TiCr2–In2AsP(001) interface
functional: ML-r²SCAN with HSE06 band edges
remark: this method failed a lab check
electron barrier: 0.0 eV

cubic Si(110) covered by cubic SrTiO3(100), coincidence cell 3
functional: ML-r²SCAN+rVV10 with HSE06 band edges
valence offset (film less substrate): -2.5 eV